Formula, Method, Remark, Result
non-crystalline Al0.82Ti0.18O1.156N0.289, ML-r²SCAN with HSE06's shift, a learned potential made the glass; this method failed a lab check, estimated Tauc gap 3.9 eV
non-crystalline (GeO2)0.468(B2O3)0.158(SiO2)0.266(Al2O3)0.108, ML-r²SCAN+rVV10, a learned potential made the glass, Young's modulus 50 GPa